Estimates, from a fitted model

For each compound: ML-estimated band gap [eV]; ML-estimated thermal conductivity λ [W m⁻¹ K⁻¹]
hexagonal Zn₀.₆Fe₀.₄S (P6₃mc, no. 186) | 2.16 3.79
Ta₀.₀₂Os₀.₉₈O₄ | 3.39 3.07
CePdSeO | 0.94 1.99
Mg₀.₃Na₀.₇GaO₂ | 4.59 5.3
Cs₄HgSe₃.₉₂Ti₀.₀₈HO₀.₅ | 1.80 0.337
Rb2Fe2Bi2O7 (P321) | 2.24 1.67
GeTe₃Sb | 0.43 0.69
Pr2GeCl2 | 0.48 1.55
F₄PbN₆Se₂ | 3.64 0.90
LiSiGa6 (Cmce) | 0.92 9.6
Ba₁.₇₆₄H₂.₅₂₉Br₀.₆Cl₀.₄ | 3.18 1.73
MoS1.9Se0.1 | 1.83 47.3
Bi0.46Sb1.54Se2.42O0.58 | 0.84 0.61
Ta₄Zn₃Ni₂O₁₅ | 3.49 2.51
Cr0.9Rh0.1F3 | 3.05 3.47
Sb2S0.3Se2.7 (Pnma) | 1.17 0.82
Rb₂PtSe₂ | 1.62 1.30
Yb(GeSe₂)₂ | 0.95 1.08
Tb₂ZnMnO₆ | 2.17 2.21
KGeNaS₃ | 3.13 1.15
Li₁₁Tb₃B₆Cl₂O₂₂ | 5.76 2.14
Cs2AgBiBr5.77I0.23 (Fm-3m) | 2.17 0.326
GdPb₀.₄Mg₀.₆O₃ | 3.47 2.85
Eu₃Si₂Ag₂Se₈ | 2.17 0.79